Estimated by a model fitted to DFT

Within surrogate HSE06, Be on Hf's site next to Fe on Hf's site in monoclinic HfO2 (P21/c) is found to have a binding energy (> 0 is attractive) for Be_Hf[0] + Fe_Hf[0] ⇌ (Be_Hf–Fe_Hf)[0] of 0.87 eV.